# Properties predicted by machine learning for possibly hypothetical materials

a-Sr0.47Ti0.35Si0.18Ox / ML-DFT (r2SCAN) (remark: a learned potential made the glass) / formation energy per atom (ΔEf) -3.21 eV/atom
a-Si0.65Sc0.3Y0.05Ox / ML-DFT (r2SCAN) (remark: a learned potential made the glass) / formation energy per atom (ΔEf) -3.16 eV/atom